Task: estimate the ML-r2SCAN meta-GGA result for Mg30BaZnO32 (P4/mmm).
Answer: average sound velocity 6.25 km/s

Q: What does ML-r2SCAN meta-GGA give for CaCuNbSe3 (P2_1/m)?
A: The 66 component of the elastic stiffness tensor in Voigt notation is 33.0 GPa.

Task: estimate the ML-r2SCAN meta-GGA result for NbSb3B2 (Immm).
Answer: mean ε2 over 800–2500 nm (interband only, no Drude term) 20.5

Task: estimate the ML-r²SCAN shifted to the HSE06 gap result for CsNa2BO3 (Pmmn).
Answer: refractive index at 589 nm 1.64